Task: estimate the ML-r2SCAN+rVV10 result for GeSi15C16 (space group Pmm2).
Answer: incompressibility 228 GPa

Q: What does ML-r²SCAN give for ZrPt3 on Ga2AsSb(110)?
A: The specific interface energy γi is 0.7 J/m^2.